# Surrogate-model predictions for possibly hypothetical materials

formula & method & remark & hole barrier from the first layer into the second [eV] \\
\hline
KTaO3/AgNbO3 heterostructure on LSAT(001) & an ML model of a dielectric-dependent hybrid+SOC & this method failed a lab check & -1.22 \\
NaNbO3/Ba0.5Pb0.5Zr0.5Ge0.5O3 heterostructure on LaAlO3(001) & an ML model of a dielectric-dependent hybrid+SOC & this method failed a lab check & -0.91 \\